Estimates from a network trained on simulations for materials that may not exist.

Calculations on amorphous B37Ga6Se47S10 with ML-r2SCAN+D3 (remark: a learned potential made the glass) yield a formation energy per atom of -0.59 eV per atom.
Calculations on the GaPSb (Sb content 62.5%)/GaAs heterojunction (substrate: GaAs(110)) with ML-HSE06 + spin-orbit coupling (remark: this method failed a lab check) yield a conduction band step from GaP0.375Sb0.625 to GaAs of -0.04 eV.